Estimates, from a fitted model

For each compound: ML-estimated total thermal conductivity [W/m·K]; ML-estimated bulk modulus B [gigapascals]; ML-estimated linear thermal expansion coefficient [×10⁻⁶ K⁻¹]; ML-estimated enthalpy of formation [eV/at.]
orthorhombic Na$_2$SnAs$_2$ (Ibam, #72): 1.6 27 24.8 -0.41
CsEuGeS$_4$: 1.2 25 18.5 -1.40
Co$_{0.26}$CuSn$_{1.74}$S$_4$: 1.2 64 12.0 -0.50
HfMnO$_3$: 4.0 170 7.8 -3.11
NaEuAs: 2.0 37 21.6 -1.07
Rb3.9Cs0.1Hf3Se14: 0.8 22 24.4 -1.12
Pb$_{0.5595}$Ba$_{0.0295}$Cd$_{0.292}$Sr$_{0.119}$F$_2$: 0.68 61 22.0 -2.63
Sr$_{1.7085}$Ca$_{1.6415}$Pr$_{0.66}$Bi$_3$: 0.9 36 16.4 -1.03